Estimates from a network trained on simulations for possibly hypothetical materials (not calculations)

According to ML-r2SCAN+rVV10, against HSE06's band edges, a Sn-for-Ag substitution (Sn_Ag) in Ag₂GeHgSTe₃ (Cm, #8) has a min(ET − EV, EC − ET) for the deepest defect level of 0.18 eV. At the ML-r2SCAN level, CuSi₂ (P6/mmm, #191) shows a V/N of 16 A^3/atom. At the ML-r2SCAN level, B₂CoMnSc (I4̄m2, #119) shows an imaginary part of the relative permittivity at 633 nm of 24. According to ML-r2SCAN, Fe2AgPd10Au3 (I4/mmm) has a DOS at the Fermi level of 0.45 per eV per atom.